Surrogate-model predictions for possibly hypothetical materials (not simulated directly)

With ML-r²SCAN+rVV10, we obtain for NaAuH3 (space group P-1, triclinic) a ΔEf of -0.2 eV per atom.